{"formula": "Fd-3m Pd13Te3(100) on P6_3/mmc NiSb(10-10), lattice match 4", "xc": "ML-r2SCAN+rVV10", "contact potential difference Φ(Pd13Te3) − Φ(NiSb) [eV]": -0.02}
{"formula": "Im-3m Fe(100) on Pnma SrNbO3(010)", "xc": "ML-r2SCAN+rVV10", "contact potential difference Φ(Fe) − Φ(SrNbO3) [eV]": 1.74}
{"formula": "Fm-3m ScS(100) on P21/m Nb2Se3(10-1)", "xc": "ML-r2SCAN+rVV10", "contact potential difference Φ(ScS) − Φ(Nb2Se3) [eV]": -2.00}
{"formula": "Im-3m Nb(100) on Pm-3m ScAl3(100)", "xc": "ML-r2SCAN+rVV10", "contact potential difference Φ(Nb) − Φ(ScAl3) [eV]": -0.68}
{"formula": "P2_1/m MoTe2(001) on Pbcn Mo2C(010)", "xc": "ML-r2SCAN+rVV10", "contact potential difference Φ(MoTe2) − Φ(Mo2C) [eV]": 0.39}
{"formula": "R-3m B13C2(01-15) on I4/mcm Zr2Si(001)", "xc": "ML-r2SCAN+rVV10", "contact potential difference Φ(B13C2) − Φ(Zr2Si) [eV]": 0.95}
{"formula": "Fm-3m ScAs(100) on Im-3m Fe(100)", "xc": "ML-r2SCAN+rVV10", "contact potential difference Φ(ScAs) − Φ(Fe) [eV]": 0.50}
{"formula": "I4_1/amd Sn(100) on Cmce CoGe2(201)", "xc": "ML-r2SCAN+rVV10", "contact potential difference Φ(Sn) − Φ(CoGe2) [eV]": -0.69}